Estimated by a model fitted to DFT

ML-estimated HSE06 run on InGaZnO4 (space group P2/m), Ge on Zn's site next to In on Zn's site, an ordered alloy finished: E_bind (energy released on pairing) for (Ge(Zn)-In(Zn))⁺¹ formed from Ge(Zn)⁺² + In(Zn)⁺¹ + 2 e⁻ = -0.59 eV
surrogate HSE06 run on bixbyite In₂O₃, Fᵢ-Be(In) finished: E_bind (energy released on pairing) for (Be(In)-Fᵢ)⁻¹ formed from Be(In)⁰ + Fᵢ⁻¹ = 0.58 eV
ML-predicted r2SCAN run on SnO (space group P4/nmm), Ti migration by the interstitial mechanism, tetragonal, charge 0 finished: migration barrier = 1.06 eV
ML-predicted HSE06 run on monoclinic HfO₂ (space group P2₁/c), Cuᵢ-Be(Hf) finished: E_bind (energy released on pairing) for (Be(Hf)-Cuᵢ)⁰ formed from Be(Hf)⁻² + Cuᵢ⁺² = 2.58 eV
estimated HSE06 run on zinc-blende ZnS (space group F4̄3m), complex formed by Sn incorporated on the Zn sublattice and K incorporated on the Zn sublattice (remark: shallow levels aren't counted) finished: transition level ε(+1/-1) measured from the VBM = 2.34 eV
ML-predicted HSE06 run on zinc blende GaAs, Ta interstitial migration, q=+2 finished: migration barrier = 1.95 eV
ML-HSE06 run on Si (space group Fd-3m), Be migration by the interstitial mechanism, diamond-cubic, charge 0 finished: migration barrier = 0.56 eV
ML-HSE06 run on zinc blende GaSb, Lu interstitial migration, q=+1 finished: migration barrier = 1.39 eV
ML-HSE06 run on rutile GeO2 (space group P42/mnm), Al on Ge's site next to K on Ge's site (remark: shallow levels aren't counted) finished: transition level ε(+2/+1) measured from the VBM = 0.14 eV
ML-predicted HSE06 run on 2H-WS₂ (space group P6₃/mmc), Nᵢ-Li(W) finished: E_bind (energy released on pairing) for (Li(W)-Nᵢ)⁰ formed from Li(W)⁻¹ + Nᵢ⁺¹ = 1.99 eV
estimated HSE06 run on molybdenite (MoS₂) (space group P6₃/mmc), Feᵢ-Fᵢ finished: E_bind (energy released on pairing) for (Fᵢ-Feᵢ)⁰ formed from Fᵢ⁻¹ + Feᵢ⁺¹ = 0.57 eV
surrogate HSE06 run on 4H-SiC, Na interstitial paired with vanadium replacing Si (remark: shallow levels aren't counted) finished: transition level ε(+1/0) measured from the VBM = 1.43 eV
ML-predicted HSE06 run on wurtzite GaN (space group P63mc), Y on Ga's site next to a vacancy of Ga (remark: shallow levels aren't counted) finished: transition level ε(-1/-2) measured from the VBM = 1.8 eV
surrogate HSE06 run on wurtzite AlN (space group P6₃mc), Nᵢ-As(N) (remark: shallow levels aren't counted) finished: transition level ε(+1/0) measured from the VBM = 2.39 eV
ML-predicted HSE06 run on monoclinic ZrO₂ (space group P2₁/c), Sc(Zr)-Cu(Zr) (remark: shallow levels aren't counted) finished: transition level ε(-3/-4) measured down from the CBM = 1.95 eV
ML-estimated HSE06 run on cubic Y₂O₃ (space group Ia3̄), Hᵢ-Sn(Y) (remark: shallow levels aren't counted) finished: transition level ε(0/-2) measured from the VBM = 4.38 eV
surrogate HSE06 run on 2H-WSe2 (space group P63/mmc), La on W's site next to a vacancy of Se finished: E_bind (energy released on pairing) for neutral defects = 1.22 eV
surrogate HSE06 run on B4 ZnO, Sr(Zn)-Se(O) finished: E_bind (energy released on pairing) for (Se(O)-Sr(Zn))⁺¹ formed from Se(O)⁺¹ + Sr(Zn)⁰ = 0.07 eV
estimated HSE06 run on theta-Al₂O₃, Cuᵢ-V(O) finished: E_bind (energy released on pairing) for Fermi energy at the valence band edge = -1.82 eV
ML-HSE06 run on rutile SnO2 (space group P42/mnm), Ti on Sn's site next to interstitial Cl finished: E_bind (energy released on pairing) for (Ti(Sn)-Clᵢ)⁺¹ formed from Ti(Sn)⁰ + Clᵢ⁺¹ = 0.61 eV
ML-HSE06 run on zinc-blende CdTe (space group F-43m), Br on Te's site next to interstitial Na finished: E_bind (energy released on pairing) for neutral defects = -0.02 eV
ML-estimated HSE06 run on Sc2O3 (space group Ia-3), Sb migration by the interstitial mechanism, bixbyite, charge +5 finished: migration barrier = 2.51 eV
surrogate HSE06 run on wurtzite BeO (space group P63mc), C on O's site next to Ta on Be's site (remark: shallow levels aren't counted) finished: transition level ε(+5/+3) measured down from the CBM = 8.66 eV
surrogate r2SCAN run on rutile TiO₂, Pt interstitial migration, q=+4 finished: migration barrier = 1.8 eV
estimated HSE06 run on zinc blende SiGe, Au(Si)-As(Ge), an ordered alloy finished: E_bind (energy released on pairing) for Fermi energy at the conduction band edge = 1.16 eV
ML-predicted HSE06 run on A-type La₂O₃, Hᵢ-Te(O) (remark: shallow levels aren't counted) finished: transition level ε(+5/+3) measured from the VBM = 0.97 eV
ML-predicted HSE06 run on zinc blende GaP (space group F4̄3m), Se(P)-Se(P) finished: E_bind (energy released on pairing) for (Se(P)-Se(P))⁺² formed from Se(P)⁺¹ + Se(P)⁺¹ = -0.36 eV
surrogate HSE06 run on C (space group Fd3̄m), Pd(C)-O(C) (remark: shallow levels aren't counted) finished: transition level ε(+1/0) measured from the VBM = 1.41 eV
ML-r2SCAN run on garnet Y₃Al₅O₁₂, diffusion of the I(O)-V(O) complex, q=+3 finished: migration barrier = 2.6 eV
ML-predicted r2SCAN run on β-Ga₂O₃, diffusion of the I(O)-V(O) complex, q=+3 finished: migration barrier = 2.45 eV
ML-predicted HSE06 run on diamond-cubic Ge (space group Fd3̄m), Fᵢ-Sn(Ge) (remark: shallow levels aren't counted) finished: transition level ε(+1/-1) measured from the VBM = 0.12 eV
ML-HSE06 run on CuAu-type InGaAs₂, Hᵢ-Cu(In), an ordered alloy finished: E_bind (energy released on pairing) for Fermi energy at mid-gap = 1.18 eV